Estimates, from a fitted model

Assume the ML-estimated atomic volume of PdMn2Rb2Cl8 is 26.2 Å³.

Assume the ML-estimated atomic volume of Rh0.99Cu0.01In3 is 21.7 Å³.